La4NiSe3 (P2/c, #13) by ML-r²SCAN+rVV10 → E_f -1.72 eV per atom